# ML estimates for known or invented materials (not calculations)

formula, symmetry, theory, hole density-of-states effective mass [mₑ]
CaCo4(TeO3)4Br2, C2/c, ML-r²SCAN+U+rVV10, 6
NaS₈ScTl₈, #162, ML-r²SCAN+rVV10, 0.8
AcCuMo₃O₁₂Pa, #160, ML-r²SCAN+U, 8
CrGeKSe₃, #11, ML-r²SCAN+rVV10, 2.0
Ba2SrBr6, Immm, ML-r²SCAN+rVV10, 2.7
CuV2(P2O7)2, P21/c, ML-r²SCAN+U, 6
SSeSn, #12, ML-r²SCAN+rVV10, 2.3
F₇HgNa₃, #8, ML-r2SCAN, 12
F₆HgMo, #144, ML-r²SCAN+U, 11
MgO₃V₂, #35, ML-r²SCAN+U, 10
AsK₂S₄Sb, #1, ML-r2SCAN, 4
C₂₄H₁₂F₈Os₂N₆O₂, #2, ML-r²SCAN+rVV10, 10
Tb3ReTe2O11, Cm, ML-r2SCAN, 8
ZrNbO4F, Cc, ML-r2SCAN, 6
AgBr₄Ru, #82, ML-r²SCAN+U+rVV10, 6
Ba7Re3As2O20F5, Cc, ML-r2SCAN, 18